CeLi<sub>2</sub>Cs<sub>2</sub>O<sub>4</sub> (#12) was studied in ML-r2SCAN meta-GGA, where its v<sub>l</sub> equals 4.07 km/s.